| compound | space group | theory | result |
|---|---|---|---|
| N1 Ni2 P1 Sr1 | Cmcm | ML-r2SCAN | minimum plasma energy ħω_p 1.98 eV |
| Ir2 Mn1 Rh3 | P4/mmm | ML-r2SCAN | transverse sound velocity 3.20 km s⁻¹ |